amorphous SiO2-Ta2O5-TiO2 (molar ratio 70.5:15.6:13.9) was studied in an ML model of a learned potential, where its ρ_mass equals 3.60 g/cc.